Surrogate-model predictions

| Formula | Symmetry | Case | Theory | Migration barrier [eV] |
|---|---|---|---|---|
| SiC | P63mc | vacancy-mediated Fe diffusion, 4H, on Si's site, paired with a vacancy of Si, charge +1 | ML-r2SCAN | 4.89 |